compound  symmetry  theory  estimated bandgap energy [eV]
CuU$_3$Rb$_2$S$_6$F$_3$  P2$_1$/m  ML-HSE06  1.66